Machine-learning estimates for materials that may not exist (not simulated directly).

* a-Ga29.3Al8.1Zn3.3O59.3: ML-r²SCAN (remark: a learned potential made the glass) static dielectric constant ε0 10.8
* a-Zn14.3Al9.7In7.7W7O61.3: ML-r²SCAN (remark: a learned potential made the glass) static dielectric constant ε0 12.9
* a-Hf31.5Pb2.7O65.8: ML-r²SCAN (remark: a learned potential made the glass) static dielectric constant ε0 19.7
* a-GaTeSe (atomic ratio Ga:Te:Se = 38:39:23): ML-r²SCAN (remark: a learned potential made the glass) static dielectric constant ε0 14.7
* amorphous Si92Ca8 oxynitride with 52% N: ML-r²SCAN (remark: a learned potential made the glass) static dielectric constant ε0 7.13
* amorphous Zn90Al10 oxide: ML-r²SCAN (remark: a learned potential made the glass) static dielectric constant ε0 11.6
* a-Si–Ti–B–O–N (27.9 at.% Si, 10.4 at.% Ti, 3.3 at.% B, 12.3 at.% O and 46.2 at.% N): ML-r²SCAN (remark: a learned potential made the glass) static dielectric constant ε0 11.4
* a-Hf24.3La8.6Sr2.9O64.3: ML-r²SCAN (remark: a learned potential made the glass) static dielectric constant ε0 19.8
* a-Pb18.1W13.5B3.9O64.5: ML-r²SCAN (remark: a learned potential made the glass) static dielectric constant ε0 17.2
* amorphous As2Te65S33: ML-r²SCAN (remark: a learned potential made the glass) static dielectric constant ε0 28.1
* a-GeAsTe (atomic ratio Ge:As:Te = 23:34:43): ML-r²SCAN (remark: a learned potential made the glass) static dielectric constant ε0 21.0
* amorphous Al80Ga20 oxide: ML-r²SCAN (remark: a learned potential made the glass) static dielectric constant ε0 9.1
* a-Hf15.3Al11.6Nb7.2O65.9: ML-r²SCAN (remark: a learned potential made the glass) static dielectric constant ε0 16.5
* a-Al–O–N (48.8 at.% Al, 7.2 at.% O and 44 at.% N): ML-r²SCAN (remark: a learned potential made the glass) static dielectric constant ε0 10.2
* a-B17.4Si12.7Ti6.2O63.8: ML-r²SCAN (remark: a learned potential made the glass) static dielectric constant ε0 4.93
* a-Si30.4Na2.5Sr2.5O64.6: ML-r²SCAN (remark: a learned potential made the glass) static dielectric constant ε0 4.92
* amorphous Al59Zr36Ti5 oxide: ML-r²SCAN (remark: a learned potential made the glass) static dielectric constant ε0 14.6
* a-Ti26.36Ta3.95La1.65Zr0.99O67.05: ML-r²SCAN (remark: a learned potential made the glass) static dielectric constant ε0 29.9
* a-Lu30.8Zr7.7O61.5: ML-r²SCAN (remark: a learned potential made the glass) static dielectric constant ε0 17.0
* a-W13.3Si9Sn6.6O71.1: ML-r²SCAN (remark: a learned potential made the glass) static dielectric constant ε0 7.9
* a-Hf19.8Te7.8Ta4.9O67.5: ML-r²SCAN (remark: a learned potential made the glass) static dielectric constant ε0 18.1
* amorphous In45Sn36Al19 oxide: ML-r²SCAN (remark: a learned potential made the glass) static dielectric constant ε0 14.4
* amorphous Nb94Ni6 oxide: ML-r²SCAN (remark: a learned potential made the glass) static dielectric constant ε0 24.1
* a-Hf24.8Sr12.8O62.4: ML-r²SCAN (remark: a learned potential made the glass) static dielectric constant ε0 16.1